{"formula": "CaCu₃Ti₂Ta₂O₁₂", "sg": "Pn3̄", "case": "neutral O vacancy defect, in the oxygen-rich limit", "xc": "ML-DFT-r2SCAN", "energy of formation [eV]": 4.78}
{"formula": "β-Ga₁.₅Al₀.₅O₃/β-Ga₀.₇₅Al₁.₂₅O₃ interface, strained to β-Al₀.₅In₀.₅GaO₃ (010)", "xc": "an ML model of a dielectric-dependent hybrid + spin-orbit coupling", "remark": "this method failed a lab check", "CBM of β-Al₁.₂₅Ga₀.₇₅O₃ relative to β-Al₀.₅Ga₁.₅O₃ [eV]": 0.76}
{"formula": "In₄Si₃O₁₂(001) (P1̄) with a hexagonal BeO(112̄0) overlayer", "xc": "ML-r2SCAN+rVV10", "remark": "this method failed a lab check", "work of separation (WoS) [J/m2]": 1.16}
{"formula": "B₅MgRu₆", "sg": "Immm", "xc": "ML-DFT-r2SCAN", "E_f [eV per atom]": -0.29}
{"formula": "Sb(0001)/Co2Si-structured Ni₂Si(210)", "xc": "ML-r2SCAN+rVV10", "remark": "this method failed a lab check", "interfacial cleavage energy [J/m2]": 1.30}
{"formula": "Ca₂PdAl₂", "sg": "Immm", "case": "neutral Pd vacancy defect, in the palladium-rich limit", "xc": "ML-DFT-r2SCAN", "energy of formation [eV]": 2.75}
{"formula": "In0.3125Al0.6875As0.1875P0.8125/In0.25Al0.75P on GaAs(001)", "xc": "ML-HSE06 + spin-orbit coupling", "remark": "this method failed a lab check", "VBM of In₀.₃₁₂₅Al₀.₆₈₇₅As₀.₁₈₇₅P₀.₈₁₂₅ relative to In₀.₂₅Al₀.₇₅P [eV]": 0.11}
{"formula": "CrW₇(P₂O₇)₈", "sg": "P1̄", "xc": "ML-r2SCAN+U", "effective mass of electrons [mₑ]": 10.1}